| crystal | space group | case | method | remark | result |
|---|---|---|---|---|---|
| amorphous Ti67Sr17Al10Zr6 oxide | - | - | ML-r²SCAN with HSE06's shift | a learned potential made the glass; this method failed a lab check | predicted Tauc gap 4.25 eV |
| InAlAs2(110) contacted by YPt2 | - | - | ML-r²SCAN with HSE06 band edges | this method failed a lab check | electron Schottky barrier 0.45 eV |
| Ba4Ti3O10 | Fmm2, no. 42 | O(i), defect formation energy minimized over growth conditions | ML-r²SCAN with HSE06 band edges | further charges may be stable | ΔHf (EF = E_VBM + Eg/2) 2.05 eV |
| Ca4As2O(001) contacted by NiSi2(110) | - | - | ML-r²SCAN+rVV10 with HSE06 band edges | this method failed a lab check | electron Schottky barrier 0.96 eV |